Estimates, from a fitted model

# ML-estimated high-frequency dielectric constant; ML-estimated average volume per atom [Å³]; ML-estimated linear thermal expansivity [10⁻⁶ K⁻¹]
BeTe$_{0.7}$S$_{0.3}$: 6.3, 19.54, 7.6
Cs$_2$Ge$_{0.95}$Si$_{0.05}$O$_4$: 2.72, 21.0, 24
Eu0.89Ba0.11O: 7.0, 17.51, 15
Dy$_2$Ti$_2$Bi$_2$Se$_3$S$_7$: 11.0, 23.2, 12
barium zinc selenide (Ba$_{0.95}$Zn$_{0.05}$Se): 4.84, 34.8, 15
cesium zinc selenide (Cs$_2$Zn$_3$Se$_4$): 4.78, 28.8, 22
cesium oxide (CsO$_3$): 2.50, 21.4, 40
cesium nickel oxide (Cs$_9$Ni$_2$O$_7$): 3.60, 27.0, 27
Nd2Se3O12: 3.17, 14.50, 14
Al4CdAs4S: 7.7, 23.0, 5.0
barium strontium cerium oxide (Ba$_{0.85}$Sr$_{0.15}$CeO$_3$): 4.30, 16.78, 9
cobalt sulfide (Co$_2$S$_3$): 13.9, 14.78, 11
LiCl0.98Br0.02: 2.78, 17.23, 45
zinc cadmium indium sulfide (Zn$_3$Cd$_4$In$_2$S$_{10}$): 5.3, 23.3, 6.4
NiB$_2$F$_8$: 1.86, 11.33, 21
Rb$_3$EuHBr$_4$: 2.76, 35.0, 31
Ge$_{0.9797}$Si$_{0.0303}$Te: 38.4, 27.3, 15
MnBi$_{0.23}$Sb$_{1.77}$Te$_4$: 30.0, 30.4, 16
Ti$_2$PO$_5$: 4.90, 11.78, 9
RuSZn: 11.3, 15.69, 10
In2FeTe4: 9.5, 32.1, 9
praseodymium iridium oxide (PrIrO$_3$): 6.7, 12.33, 7.6
CsNbGeO5: 3.66, 16.10, 9
cadmium sulfide (Cd$_{0.65}$S$_{0.35}$): 9.1, 23.1, 17
bismuth yttrium vanadium oxide (Bi$_{0.19}$Y$_{0.81}$VO$_4$): 4.25, 13.55, 5.1
lithium zinc fluoride (LiZnF$_3$): 2.11, 10.26, 18
CsZrHN$_2$: 4.51, 17.76, 15
LiNiF3: 2.18, 10.00, 20
Ge1.7Sn0.3Sb2Te4Se: 33.7, 29.0, 18
gallium oxide (GaO): 3.95, 14.67, 7.7
Pd3CBr10: 4.87, 28.9, 27
PbZr0.5Si0.5O3: 4.60, 14.53, 5.9